Surrogate-model predictions

Formula	Functional	Remark	Result
PdSe2(001) (Pbca)/MgO(100) (Fm-3m) junction	ML-predicted r2SCAN+rVV10	-	work of separation (WoS) 0.57 J/m2
MgB2(0001) (P6/mmm)/Y5Ge3(0001) (P6_3/mcm) junction	ML-predicted r2SCAN+rVV10	-	work of separation (WoS) 3.74 J/m2
In(101) (I4/mmm)/PtAl(100) (P2_13) junction	ML-predicted r2SCAN+rVV10	-	work of separation (WoS) 1.86 J/m2
Pm-3m CoGa(111) on I4/mmm Pr2O2Te(101)	ML-predicted r2SCAN+rVV10	this method failed a lab check: work of separation	work of separation (WoS) 1.68 J/m2
Pm-3m VIr3(110) on Pm-3m VRh3(110)	ML-predicted r2SCAN+rVV10	-	work of separation (WoS) 7.1 J/m2
Sc(0001) on NaTaO3(120) (orthorhombic perovskite structure)	ML-predicted r2SCAN+rVV10	this method failed a lab check: a work of adhesion's change between two substrates	interfacial cleavage energy 2.42 J/m2
Pt2Te3(0001) (R-3m)/Na(110) (Im-3m) junction	ML-predicted r2SCAN+rVV10	-	work of separation (WoS) 0.9 J/m2
Ti3O(10-10) (P-31c)/Cs2P3(001) (Fmmm) junction	ML-predicted r2SCAN+rVV10	this method failed a lab check: work of separation	work of separation (WoS) 0.29 J/m2
WB(001) (I4_1/amd)/LiGa(111) (Fd-3m) junction	ML-predicted r2SCAN+rVV10	-	work of separation (WoS) 1.69 J/m2
SrS2(100) (I4/mcm)/Ca3WO6(10-1) (P2_1/c) junction	ML-predicted r2SCAN+rVV10	-	work of separation (WoS) 1.16 J/m2
Nb2GaC(0001) (P6_3/mmc)/BaPdS2(110) (Cmcm) junction	ML-predicted r2SCAN+rVV10	this method failed a lab check: work of separation	work of separation (WoS) 3.28 J/m2
Re(0001) coating on LiGaO2(100)	ML-predicted r2SCAN+rVV10	this method failed a lab check: a work of adhesion's change between two substrates	interfacial cleavage energy 1.97 J/m2
Hf5Si3(10-10) (P6_3/mcm)/Cs2PtC2(10-10) (P-3m1) junction	ML-predicted r2SCAN+rVV10	this method failed a lab check: work of separation	work of separation (WoS) 0.63 J/m2
CoGa(110) (Pm-3m)/LaPt2(100) (Fd-3m) junction	ML-predicted r2SCAN+rVV10	-	work of separation (WoS) 2.78 J/m2
TiGe2(111) (Fddd)/KO(110) (Cmce) junction	ML-predicted r2SCAN+rVV10	this method failed a lab check: work of separation	work of separation (WoS) 0.69 J/m2
W(110) (Im-3m)/MgAu(111) (Pm-3m) junction	ML-predicted r2SCAN+rVV10	-	work of separation (WoS) 3.09 J/m2
LaPb3(111) (Pm-3m)/FePt(101) (P4/mmm) junction	ML-predicted r2SCAN+rVV10	-	work of separation (WoS) 2.4 J/m2
Fm-3m LaMg3(110) on P4/mmm TaRu(101)	ML-predicted r2SCAN+rVV10	-	work of separation (WoS) 2.89 J/m2
I-42m Zr3GeO8(001) on F-43m BeS(100)	ML-predicted r2SCAN+rVV10	-	work of separation (WoS) 2 J/m2
Hf2Si(101) (I4/mcm)/Hf3Al3C5(0001) (P6_3/mmc) junction	ML-predicted r2SCAN+rVV10	-	work of separation (WoS) 2.85 J/m2
WB(001) (I4_1/amd)/RuAl2(111) (Fddd) junction	ML-predicted r2SCAN+rVV10	this method failed a lab check: work of separation	work of separation (WoS) 3.08 J/m2
SnO2(110) (P4_2/mnm)/GeS(100) (Pnma) junction	ML-predicted r2SCAN+rVV10	-	work of separation (WoS) 0.65 J/m2
P42/n Zr3Ge(100) on R-3c LaAlO3(01-12)	ML-predicted r2SCAN+rVV10	this method failed a lab check: work of separation	work of separation (WoS) 1.93 J/m2
Y2BiO2(101) (I4/mmm)/NiGe(101) (Pnma) junction	ML-predicted r2SCAN+rVV10	-	work of separation (WoS) 1.41 J/m2
TiO(001) (C2/m)/Ir(111) (Fm-3m) junction	ML-predicted r2SCAN+rVV10	-	work of separation (WoS) 3.96 J/m2
P63/mmc Zn(0001) on Fm-3m NaCl(110)	ML-predicted r2SCAN+rVV10	this method failed a lab check: work of separation	work of separation (WoS) 0.4 J/m2
Li2PdO2(011) (Immm)/CuGaO2(11-20) (R-3m) junction	ML-predicted r2SCAN+rVV10	-	work of separation (WoS) 1.54 J/m2
Pb(001) on TiN(001) (rock salt structure)	ML-predicted r2SCAN+rVV10	this method has passed no lab check, and failed one on pairs that react	interfacial cleavage energy 0.8 J/m2
ZrB12(110) (Fm-3m)/ScNbO4(110) (P2/c) junction	ML-predicted r2SCAN+rVV10	this method failed a lab check: work of separation	work of separation (WoS) 1.96 J/m2
Ti(10-11) (P6_3/mmc)/YSi2(10-11) (P6/mmm) junction	ML-predicted r2SCAN+rVV10	-	work of separation (WoS) 3.38 J/m2
Pm-3m TiTc(110) on Fm-3m InTe(111)	ML-predicted r2SCAN+rVV10	-	work of separation (WoS) 2.19 J/m2
VIr3(100) (Pm-3m)/Bi2SiO5(100) (Cmc2_1) junction	ML-predicted r2SCAN+rVV10	this method failed a lab check: work of separation	work of separation (WoS) 3.68 J/m2